Approximate values from a learned model for possibly hypothetical materials:

Calculations on amorphous Si0.7Al0.26Y0.04O1.23N0.41 with ML-r2SCAN+rVV10 (remark: a learned potential made the glass) yield a dens. of 2.79 g/cm³. Calculations on MgIn2Ag5Hg (space group Imm2) with ML-r2SCAN+rVV10 yield an E_f of -0.04 eV per atom. With ML-r2SCAN+rVV10 with HSE06 band edges, we obtain for the TaSe2/single-layer HfSe2 junction (remark: this method failed a lab check) a Schottky barrier to the conduction band of 0.77 eV. With ML-r2SCAN+U, we obtain for monoclinic Nd4AlInFe2O12 (space group Cm, monoclinic) an E_f of -3.01 eV per atom. With ML-r2SCAN, we obtain for tetragonal mercury thallium chloride (HgTlCl2) (space group P-4m2, tetragonal) an E_f of -0.84 eV per atom. Calculations on amorphous Ga47Sn46In7 oxide with ML-r2SCAN+rVV10 (remark: a learned potential made the glass) yield a dens. of 6.12 g/cm³. With ML-r2SCAN+rVV10, we obtain for Pt(001) on top of TaN-ended Ta2N(−12−11) (remark: this method failed a lab check) an interface separation energy of 5.22 J/m2. Calculations on amorphous Sb33Ga32Te29Si6 with ML-r2SCAN with HSE06's shift (remark: a learned potential made the glass; this method failed a lab check) yield an estimated optical band gap (Tauc) of 0.51 eV.